Estimates, from a fitted model

At room temperature the ML-estimated electrical resistivity of SrLi2MgMnSi2 is approximately 103 μΩ cm.